Estimates, from a fitted model

Columns: ML-estimated band gap E_g [eV]; ML-estimated bulk modulus [gigapascals]
Er2GeS5, 2.33 68
BaAg2Sb2Se5, 1.35 32.7
KB3As2Se10, 2.10 17.2
K3SrCu7S6, 1.75 46.5
YCoS3, 0.76 78
Sn0.2Ge0.8Se, 1.01 34.9
Cs2Ta4O19Se4, 4.09 45.1
Ag2SnHgS4, 1.38 49.3
Li3P6N11, 5.14 112
SPPt, 1.22 127
K1.84Rb0.16Te, 2.42 14.7
LaEu2Sn2AsF22, 4.65 39.4
Lu0.01Ce0.99S2, 1.68 82
B0.95Ga0.05N, 5.56 208
Cu2Sn0.25Si0.75S3, 1.90 83
Na2Hg(GeO3)2, 3.23 63
Tl2SiTe3, 0.85 19.5
CdGe0.85Si0.15P2, 1.86 81
In0.08Ga0.92P, 2.24 84
Sr7Mn2In2As8, 0.83 46.7
Mg(NH3)2Br2, 5.62 21.6
Zn0.96Bi0.04O, 3.10 136
C222 Sr0.9Ba0.1La2Ti3O10, 3.36 139
BaHf0.05Zr0.95O3, 4.79 156